formula & space group & case & theory & remark & result \\
\hline
a-Ba-Hf-Si-O (cation ratio Ba:Hf:Si = 48:28:24) & - & - & ML-r2SCAN meta-GGA & a learned potential made the glass & low-frequency dielectric constant 13.0 \\
orthorhombic lutetium zirconium oxide (Lu2ZrO5) & Cmcm, No. 63 & Nb dopant on a Zr site (Nb_Zr) & ML-DD-RSH-CAM & further charges may be stable & transition level ε(-1/0) measured from the VBM 5.96 eV \\
tetragonal lithium barium holmium oxide (Li3BaHoO4) & P-42m, No. 111 & - & ML-r2SCAN meta-GGA & - & direction-averaged coefficient of linear thermal expansion (CLTE) at 300 K 14.7 ×10⁻⁶ K⁻¹ \\
Cu3Pd on an a-HfO2 substrate & - & - & ML-r2SCAN meta-GGA & a learned potential made the glass; this method failed a lab check & effective workfunction Φ_eff 4.30 eV \\
VIr on O-terminated diamond(110) & - & - & ML-r2SCAN with HSE06 band edges & this method failed a lab check & electron injection barrier 3.20 eV \\
monoclinic titanium oxide (TiO2) & P21/c, No. 14 & Sb dopant on a Ti site (Sb_Ti) & ML-HSE06 hybrid DFT & further charges may be stable & transition level ε(0/+1) measured from the VBM 3.34 eV \\
amorphous SiO2/HfO2 interface modified by an oxide layer of 50 at.% Li and 50 at.% V on a cation basis & - & - & ML-r2SCAN meta-GGA & a learned potential made the glass; this method failed a lab check; the HfO2 is largely crystalline & ΔV_th -0.723 V \\
Cs2HF & R-3m & - & ML-r2SCAN+rVV10 & - & effective mass (holes) 3.6 m_0 \\